Within ML-r2SCAN+rVV10 with HSE06 band edges, the cubic HfN(100)/tetragonal SnO2(100) interface (remark: this method failed a lab check) is found to have an electron injection barrier of -0.60 eV. V2FeBaLi2O8 in No. 147 was studied in ML-r2SCAN+U and HSE06, where its low-frequency dielectric constant equals 11.6. Within ML-HSE06+SOC, InAs0.9375Sb0.0625/Al0.1875Ga0.8125Sb on InP(001) (remark: this method failed a lab check) is found to have a CBM of the second layer relative to the first layer of 1.08 eV. A (10-10)-oriented surface of Co2Ga2W3 in No. 187 was studied in ML-r2SCAN meta-GGA, where its surface energy σ equals 2.12 J/m2.